Ba3B6O11F2 (space group P2_1) was studied in ML-DFT-HSE06, where its estimated band gap equals 7.09 eV.
Within ML-DFT-r2SCAN, Pt and Ga on each other's sites in ScPtGa (space group Pnma) (charge: 0) is found to have an energy to exchange two nearby atoms of 1.27 eV.
Within ML-r²SCAN+rVV10, Mg and Li on each other's sites in Ga4MgLi2Te8 (space group P1) (charge: 0) is found to have an energy to exchange two nearby atoms of 0.11 eV.
crystalline NbMoC2 in contact with ZrO2 was studied in ML-DFT-r2SCAN (remark: a learned potential made the glass; this method failed a lab check), where its effective work function equals 4.15 eV.
Within ML-HSE06 + SOC, the ZnxCd1−xSe (x = 0.4375)/In0.25Ga0.75As0.25Sb0.75 interface grown on InP(001) (remark: this method failed a lab check) is found to have a hole barrier from the first layer into the second of -1.56 eV.
Fe2B(101) (I4/mcm) deposited on RbN3(101) (I4/mcm) was studied in ML-r²SCAN+rVV10 (remark: this method failed a lab check), where its work of separation equals 0.83 J/m².
amorphous Si0.56Al0.35La0.09OxNy (N/(N+O) = 0.36) was studied in ML-DFT-HSE06 (remark: a learned potential made the glass), where its estimated gap with tail states equals 4.34 eV.
Fr2GeF6 (space group P-3m1) was studied in ML-DFT-HSE06, where its estimated band gap equals 8.32 eV.
A dilute Si solute in Ir (space group Im-3m) was studied in ML-DFT-r2SCAN, where its heat of solution from its element equals -0.50 eV.
Within ML-r²SCAN+rVV10 with HSE06 band edges, Se on Ga's site in GaSeCl (space group Pnnm) (remark: further charges may be stable) is found to have a transition level above valence band (+1/0) of 1.35 eV.
Within ML-DFT-HSE06, Al2BaSb2O7 (space group R32) is found to have a static permittivity of 8.2.
The (010) surface of U3Fe2Si7 (space group Cmmm) was studied in ML-DFT-r2SCAN, where its work function equals 4.13 eV.
Within ML-DFT-r2SCAN, In3Ge2Sb4Au13 (space group Cccm) is found to have an energy of formation of -0.05 eV/atom.
FeLiB2O5 (space group P-1) was studied in ML-r²SCAN+U, where its estimated band gap equals 2.63 eV.
Within ML-r²SCAN+rVV10 with HSE06 band edges, SrHBr(001) (P4/nmm) on top of Cu2ZnSiTe4(110) (I-42m) is found to have a valence offset (film less substrate) of -1.90 eV.
Within ML-r²SCAN+rVV10 with HSE06 band edges, CaNb2O4(011) (Pbcm) on top of Li2O(111) (Fm-3m) is found to have a valence offset (film less substrate) of 3.24 eV.
Within ML-r²SCAN+rVV10, Nb(110) on a N-terminated TaN(0001) (tungsten carbide type) substrate (remark: this method failed a lab check) is found to have a work of separation of 6.29 J/m².
the AlP/AlxGa1−xSb (x = 0.375) interface grown on GaSb(001) was studied in ML-HSE06 + SOC (remark: this method failed a lab check), where its hole barrier from the first layer into the second equals -0.84 eV.
Nitrogen incorporated on the oxygen sublattice (N_O) in WCaO4 (space group P-31c) was studied in ML-r²SCAN+rVV10 with HSE06 band edges (remark: further charges may be stable), where its transition level above valence band (+1/0) equals 1.89 eV.
ReB2/SiGe(110) was studied in ML-DFT-r2SCAN, where its interface energy equals 2.40 J/m².
Within ML-r²SCAN+rVV10 with HSE06 band edges, 1L MoTe2/Zn(10-10) (remark: this method failed a lab check) is found to have an electron barrier of 0.61 eV.
A (010)-oriented surface of PbCu2GeSe4 (space group I222) was studied in ML-r²SCAN+rVV10, where its ionization energy equals 5.21 eV.
A (011)-oriented surface of PtSrNd2O6 (space group P2_1/c) was studied in an ML model of the study of adsorption in HSE06 (starting from r²SCAN's structures), where its adsorption energy of H by HSE06 equals -0.66 eV.
the Zn0.375Cd0.375Mg0.25Se/Al0.25Ga0.75As0.25Sb0.75 interface grown on ZnTe(110) was studied in ML-HSE06 + SOC (remark: this method failed a lab check), where its electron barrier from the first layer into the second equals 0.40 eV.